{"formula": "hexagonal TmCrMo₆Au₄C", "sg": "P6̄m2", "xc": "ML-DFT-r2SCAN", "remark": "4f moments left out", "spin polarization at the Fermi level [%]": 2}